{"compound": "Pd₄Sn₂Mg₂LiNa₁₃", "space_group": "P4mm", "method": "ML-PBEsol + spin-orbit coupling", "room-temperature resistivity [micro-ohm cm]": 24.5}